Machine-learning estimates, not calculations

{"formula": "monoclinic HfO₂", "sg": "P2₁/c", "case": "manganese–tungsten complex (Mn_Hf–W_Hf)", "xc": "estimated HSE", "binding energy (positive if they attract) (between neutral defects) [eV]": 2.6}